triclinic Gd2 Ge1 Li2 O9 W1 (P1) | ML-DD-r²SCANH | predicted band gap 5.76 eV